ML-r2SCAN+D3 gives S₀.₅₁Ge₀.₃₈Si₀.₁₁ glass (remark: a learned potential made the glass) a formation energy of -0.28 eV/atom.